crystal, symmetry, method, result
Na2YLuMo4O16, "I-4, tetragonal", ML-r2SCAN shifted to the HSE06 gap, direct optical absorption coefficient α at λ = 589 nm 0.0 per μm
Y3Mg12Zr9Te16Rh15, Im-3m, ML-DFT (r2SCAN), interband part of Im ε(ω) at a photon energy of 1.25 eV 10.9
rhombohedral FeBO3(0001)/rhombohedral BaGeF6(11-20) stack, -, ML-r2SCAN+rVV10, interfacial dipole shift 0.02 eV
Ag3Ge7, "Fmmm, orthorhombic", ML-DFT (r2SCAN), Debye characteristic temperature 211 K